RaMnFe2O6 (C2/c), (22-1) surface
functional: ML-r²SCAN+U
surface energy γ: 0.9 J/m2

Mn2Fe4GeZn(01-18) surface (R-3m)
functional: ML-r2SCAN
surface energy γ: 1.7 J/m2

Y8MnTa18O27 (C2/m), (101) surface
functional: ML-r2SCAN
surface energy γ: 1.6 J/m2

Mg2PtO4 (Imma), (114) surface
functional: ML-r²SCAN+rVV10
surface energy γ: 1.8 J/m2